Estimated by a model fitted to DFT

| crystal | space group | case | method | remark | result |
|---|---|---|---|---|---|
| fluorite CaF2 | - | chlorine on the fluorine site next to rhenium on the calcium site | surrogate HSE06 | shallow levels aren't counted | CBM-referenced depth of ε(+1/0) 2.9 eV |
| CuAu-I ordered InGaAs2 | P-4m2 | vacant In site next to a Cl atom at an interstitial site, an ordered alloy | surrogate HSE06 | shallow levels aren't counted | 0/-1 thermodynamic level below the CBM 0.33 eV |
| bixbyite In2O3 | - | nearest-neighbor pair of a C atom at an interstitial site and Cu in place of one In atom | ML-HSE06 | shallow levels aren't counted | charge transition level (+2/0) below the conduction band minimum 0.14 eV |
| MgO | Fm-3m | substitutional Nb on the Mg site as a nearest neighbour of one Al atom in place of a host Mg atom | estimated HSE06 | shallow levels aren't counted | energy of the +1/0 transition below the conduction band bottom 0.27 eV |
| monoclinic ZrO2 | P21/c | Sn on Zr's site next to Y on Zr's site | ML-estimated HSE06 | shallow levels aren't counted | +1/0 transition level relative to the CBM (downward) 4.85 eV |
| c-Si | - | Ag_Si-As_Si complex | estimated HSE06 | shallow levels aren't counted | energy of the +1/0 transition below the conduction band bottom 0.82 eV |
| monoclinic HfO2 | P21/c | Nb on the Hf site paired with a F atom at an interstitial site | ML-predicted HSE06 | shallow levels aren't counted | depth of the +1/0 level below the CBM 4.79 eV |
| alpha-quartz SiO2 | - | Se-on-O substitution with the F_i defect as its nearest neighbour | ML-predicted HSE06 | shallow levels aren't counted | +2/+1 level below the conduction band minimum 7.42 eV |